Estimated by a model fitted to DFT

ZrO2 (space group P42/nmc), In migration by the interstitial mechanism, tetragonal, charge +3; surrogate DFT (r2SCAN); migration barrier 2.22 eV
4H-carborundum (space group P6_3mc), Mn–vacancy pair moving on the C sublattice, singly positive; ML-hybrid DFT (HSE06); migration barrier 5.29 eV
Ge (space group Fd-3m), Cl migration by the vacancy mechanism, diamond-cubic, on Ge's site, paired with a vacancy of Ge, charge -1; estimated DFT (r2SCAN); migration barrier 1.43 eV
bixbyite yttrium oxide (space group No. 206), diffusion of the Nb_Y-Va_Y complex, -2 charge state; estimated DFT (r2SCAN); migration barrier 3.17 eV
diamond-cubic carbon (space group No. 227), Zrᵢ migration, +2 charge state; surrogate DFT (r2SCAN); migration barrier 2.81 eV
rock-salt magnesium oxide (space group No. 225), Coᵢ migration, +3 charge state; estimated hybrid DFT (HSE06); migration barrier 0.92 eV
zinc-blende gallium phosphide (space group No. 216), Nᵢ migration, +2 charge state; ML-estimated hybrid DFT (HSE06); migration barrier 1.62 eV
Al2O3 (space group C2/m), N migration by the interstitial mechanism, θ-phase, charge +3; ML-predicted hybrid DFT (HSE06); migration barrier 1.36 eV
monoclinic hafnium oxide (space group No. 14), Nᵢ migration, +3 charge state; estimated DFT (r2SCAN); migration barrier 1.93 eV
BN (space group P63/mmc), Be migration by the interstitial mechanism, hexagonal, charge 0; ML-estimated DFT (r2SCAN); migration barrier 0.27 eV
wurtzite beryllium oxide (space group No. 186), diffusion of the As_Be-Va_Be complex, +1 charge state; ML-predicted DFT (r2SCAN); migration barrier 2.63 eV
fcc gold (space group No. 225), vacancy-mediated vanadium diffusion on the gold sublattice; estimated DFT (r2SCAN); migration barrier 0.76 eV